# Properties predicted by machine learning for known or invented materials

crystal & symmetry & case & method & result \\
\hline
NaBiSeS & R3m, no. 160 & - & ML-DFT (r2SCAN) & hole effective mass mp* 1.15 m0 \\
Ge20H10CoN12 & P-1, no. 2 & - & ML-r²SCAN+rVV10 & hole effective mass mp* 2.35 m0 \\
EuZr(BO3)2 & R-3 & carriers: holes & ML-HSE06 with spin-orbit coupling where it matters, averaged at 300 K, over all directions & average hole effective mass (HSE06) 34 m0 \\
BAsSe4 & P222, no. 16 & - & ML-r²SCAN+rVV10 & hole effective mass mp* 1.36 m0 \\
CdSrPI & P-1 & - & ML-r²SCAN+rVV10 & hole effective mass mp* 1.86 m0 \\
TaSb2Br12Cl2F & P1, no. 1 & - & ML-r²SCAN+rVV10 & hole effective mass mp* 6.5 m0 \\
C20H34N4O8Pd & P-1, no. 2 & - & ML-r²SCAN+rVV10 & hole effective mass mp* 19.8 m0 \\
CsRbPdF4 (cesium rubidium palladium fluoride) & Pmmm, no. 47 & - & ML-DFT (r2SCAN) & hole effective mass mp* 7.0 m0 \\
C17H13AgBrN3O4S & P-1, no. 2 & - & ML-r²SCAN+rVV10 & hole effective mass mp* 8.6 m0 \\
Ba2CaI6 (barium calcium iodide) & P-62m, no. 189 & - & ML-r²SCAN+rVV10 & hole effective mass mp* 1.22 m0 \\
KLiBiCl5 (potassium lithium bismuth chloride) & C2/c, no. 15 & - & ML-r²SCAN+rVV10 & hole effective mass mp* 2.17 m0 \\
TlInSiF6 & P3m1, no. 156 & - & ML-DFT (r2SCAN) & hole effective mass mp* 4.4 m0 \\
Sr2SmNaO6 (strontium samarium sodium oxide) & C2/m, no. 12 & - & ML-DFT (r2SCAN) & hole effective mass mp* 3.6 m0 \\
Ba4Sr2Ca3Sn12Ge6N18 & P-1, no. 2 & carriers: holes & ML-HSE06 with spin-orbit coupling where it matters, averaged at 300 K, over all directions & average hole effective mass (HSE06) 0.70 m0 \\
CsWCl4F2 & R3m, no. 160 & - & ML-r²SCAN+U+rVV10 & hole effective mass mp* 15.1 m0 \\
lithium aluminum nitride (Li3AlN2) & Ibam, no. 72 & - & ML-DFT (r2SCAN) & hole effective mass mp* 1.44 m0 \\
TlCu7Ga8O16 (thallium copper gallium oxide) & P1, no. 1 & - & ML-DFT (r2SCAN) & hole effective mass mp* 11.4 m0 \\
Cs2WMoO6 & P21/c & - & ML-r²SCAN+U & hole effective mass mp* 3.2 m0 \\
MgV4Se6S11 & C2, no. 5 & - & ML-DFT (r2SCAN) & hole effective mass mp* 3.7 m0 \\
AgBiOS & P4/nmm, no. 129 & - & ML-DFT (r2SCAN) & hole effective mass mp* 0.77 m0 \\
C14H13N5O2S & P-1, no. 2 & - & ML-r²SCAN+rVV10 & hole effective mass mp* 9.6 m0 \\
CrGaAsO6 & P4_2nm, no. 102 & - & ML-r²SCAN+U & hole effective mass mp* 2.43 m0 \\
MoS3O12 & P-1, no. 2 & - & ML-DFT (r2SCAN) & hole effective mass mp* 17.3 m0 \\
Cs4Sr3HgPbS8 & P4_2/nmc, no. 137 & - & ML-r²SCAN+rVV10 & hole effective mass mp* 1.77 m0 \\